These calculated values have been blurred a little, so none is exact

crystal & symmetry & system & theory & remark & result \\
\hline
Hf0.5Zr0.5O2 in hafnia's polar orthorhombic form, with Hf and Zr in alternate (001) planes & - & substitutional W on the Hf sublattice beside a N_O substitution & approximate HSE06 & a level of N_O–W_Hf may be missing & energy gain upon N_O(+1) + W_Hf(+2) → N_O–W_Hf(+3) 0.29 eV \\
BN & - & B-site Zn with an adjacent B vacancy [-4], zinc-blende & approximate r2SCAN & The guest and the vacancy have formal charges of one sign, so they may repel, and be kept together only by the definition & energy barrier for diffusion (excluding formation) (in all three dimensions) 3.42 eV \\
monoclinic HfO2 & - & interstitial Li beside La in place of one Hf atom & approximate HSE06 & the host may rearrange around La_Hf(+1) & complex binding energy for total charge +2 0.42 eV \\
diamond & - & B_C substitutional defect directly beside Be on the C sublattice & approximate HSE06 & - & energy lowering upon pairing, B_C(-1) + Be_C(0) → B_C–Be_C(-1) 1.52 eV \\
quartz (SiO2) & P3221 & S on O's site next to Zr on Si's site & approximate HSE06 & some electrons of S_O–Zr_Si(-2) may be the host's own & -1/-2 level relative to the VBM 7.25 eV \\
zircon, ZrSiO4 & - & V_O-V_Zr pair & approximate HSE06 & v_O–v_Zr(-4) may not be converged & (-2/-4) level measured from the valence band maximum 4.9 eV \\
bixbyite Y2O3 & - & F_O substitution paired with zirconium at an yttrium site & approximate HSE06 & - & binding energy associated with F_O(+1) + Zr_Y(+1) → F_O–Zr_Y(+2) 0.05 eV \\
monoclinic ZrO2 & - & niobium in place of one zirconium atom beside gallium replacing a zirconium atom & approximate HSE06 & - & complex binding energy for total charge 0 0.57 eV \\